crystal  space group  functional  result
BaErGa3SiO3N4  P63mc  ML-r²SCANh  ε∞ 4.41
Fe2MoO6  P-31m, No. 162  ML-r²SCAN+U and HSE06  ε∞ 7.54
KBa2NbO4(O2)  C2/c, No. 15  ML-r2SCAN meta-GGA  ε∞ 3.50
Ba3Ga2F12  Pnnm, No. 58  ML-HSE06 hybrid DFT  ε∞ 2.28
ZnI2·2H2O  C2/c  ML-HSE06 hybrid DFT  ε∞ 3.20
Ni2Nb2O7  C2/c  ML-r2SCAN meta-GGA  ε∞ 4.49
SrF2  P42/mnm  ML-r2SCAN meta-GGA  ε∞ 1.98
K3V2Ga4W2Cl25  P6_3/mmc, No. 194  ML-HSE06 hybrid DFT  ε∞ 2.99
AgHg2GaF8  C2/m, No. 12  ML-HSE06 hybrid DFT  ε∞ 2.70
UMn8CdW2O15  R3m, No. 160  ML-HSE06 hybrid DFT  ε∞ 5.03
ordered MnCd4Te2.5Se2.5  P1, No. 1  ML-r²SCAN+rVV10 and HSE06  ε∞ 6.65
K6PbSe4  P6_3mc, No. 186  ML-r2SCAN meta-GGA  high-frequency dielectric constant ε∞ (r2SCAN) 3.84